Rough figures, taken from calculations and perturbed at random

We ran approximate HSE06 on Mg on Ga's site next to S on O's site in β-Ga2O3 in C2/m and found that its (+/-) charge transition level above the VBM is 1.84 eV. We ran approximate HSE06 on V<sub>Si</sub>–O<sub>N</sub> in disilicon dinitride oxide in Cmc2<sub>1</sub> (remark: O_N–v_Si can rearrange into a lower defect) and found that its (-/2-) charge transition level above the VBM is 2.79 eV. We ran approximate HSE06 on Ti<sub>Hf</sub>–F<sub>O</sub> in zircon-type hafnium(IV) silicate and found that its (+/0) charge transition level above the VBM is 3.48 eV. We ran approximate HSE06 on Si<sub>Ga</sub>–Fe<sub>Ga</sub> in wurtzite gallium mononitride and found that its (+/0) charge transition level above the VBM is 1.61 eV.